Within an ML model of the study of adsorption in HSE06+D4 (starting from r²SCAN's structures), YTiCo$_2$ (102) (P4/mmm, tetragonal) is found to have a CO adsorption energy (HSE06+D4) of -2.75 eV.

Within ML-HSE06, Sc$_2$ZnSe$_4$ (40$\bar{1}$) (C2/m, monoclinic) (from the bulk band edges) is found to have an ionization energy of 5.95 eV.

Within ML-r²SCAN+rVV10 with HSE06 band edges, the 1L-BiOBr/Re(0001) interface (remark: this method failed a lab check) is found to have an electron barrier height of -0.53 eV.

Within ML-DD-RSH-CAM, a fluorine-for-sulfur substitution in Cu$_2$CdSiSeS$_3$ (Cm, monoclinic) (remark: further charges may be stable) is found to have an acceptor ionization energy (0/-1) of 2.52 eV.

Within ML-r²SCAN with HSE06's shift, amorphous Si-Zn-Ca-Zr-O (cation ratio Si:Zn:Ca:Zr = 37:24:22:17) (remark: a learned potential made the glass; this method failed a lab check) is found to have an estimated optical gap E$_{opt}$ from Tauc extrapolation of 5.34 eV.

Within ML-HSE06, CoFe$_5$O$_{12}$ (P1, triclinic) is found to have an estimated bandgap of 2.08 eV.

ThZr$_2$GeO$_8$ (C2, monoclinic) was studied in ML-r2SCAN, where its total (electronic + ionic) dielectric constant equals 25.3.

Within ML-r2SCAN, Ti$_4$ZnGa$_{11}$ (P2$_1$, monoclinic) is found to have a Drude plasma energy ħΩ_p of 3.79 eV.

Within ML-r2SCAN, La$_4$Mg$_8$AsP$_7$ (P$\bar{3}$m1, trigonal) is found to have a G-modulus of 46.6 GPa.

A vanadium-for-phosphorus substitution in ZnNiP$_2$S$_6$ (P2$_1$/c, monoclinic) was studied in an ML model of the study of a defect (r²SCAN+rVV10, against HSE06's band edges) (remark: further charges may be stable), where its defect formation energy at mid-gap under the most favorable growth conditions equals 1.33 eV.

Within ML-r2SCAN, a La$_2$Ni$_3$/Si(111) stack is found to have a γ$_{int}$ of -1.38 J m⁻².

Within ML-r2SCAN, Ca2ZnCuI8 (C2/c) is found to have a direction-averaged phonon thermal conductivity of the isotopically pure crystal at 300 K from the Boltzmann transport equation with r2SCAN of 0.35 W m-1 K-1.